C2/c Y2SiO5(10-1) on R-3m GeSb2Te4(0001) by ML-r2SCAN+rVV10 with HSE06 band edges -> ΔE_v (Y2SiO5 relative to GeSb2Te4) -3.15 eV